{"compound": "SrGaTaO5", "space_group": "C2/c, #15", "method": "ML-hybrid DFT (HSE06)", "ion-clamped dielectric constant": 3.7}
{"compound": "dizinc pyrophosphate (Zn2P2O7)", "space_group": "P2_1/c, #14", "method": "ML-hybrid DFT (HSE06)", "ion-clamped dielectric constant": 2.8}
{"compound": "Te3S2", "space_group": "Cc, #9", "method": "ML-hybrid DFT (HSE06)", "ion-clamped dielectric constant": 11}
{"compound": "Ca2MgCd2HgTe3Se3", "space_group": "P-1", "method": "ML-DFT (r2SCAN)", "ion-clamped dielectric constant (r²SCAN)": 6.8}
{"compound": "K6ZnBi2O7", "space_group": "P3, #143", "method": "ML-hybrid DFT (HSE06)", "ion-clamped dielectric constant": 3.0}
{"compound": "Sr2Si3O8", "space_group": "Cmm2, #35", "method": "ML-hybrid DFT (HSE06)", "ion-clamped dielectric constant": 2.5}
{"compound": "Cs2SrTi2O6", "space_group": "I4/mmm, #139", "method": "ML-DFT (r2SCAN)", "ion-clamped dielectric constant (r²SCAN)": 4.1}
{"compound": "MgMnFe2O6", "space_group": "R3, #146", "method": "ML-HSE06, on the structure from r2SCAN+U", "ion-clamped dielectric constant": 5.7}
{"compound": "LaFeF6", "space_group": "R-3, #148", "method": "ML-hybrid DFT (HSE06)", "ion-clamped dielectric constant": 2.3}
{"compound": "La12Sb3TaO28", "space_group": "C2/m", "method": "ML-DFT (r2SCAN)", "ion-clamped dielectric constant (r²SCAN)": 4.2}
{"compound": "C6H16Cl2GeP2", "space_group": "P-1, #2", "method": "ML-DFT (r2SCAN)", "ion-clamped dielectric constant (r²SCAN)": 3.0}
{"compound": "Lu15RuW8O48", "space_group": "P2, #3", "method": "ML-r2SCAN0", "ion-clamped dielectric constant": 4.2}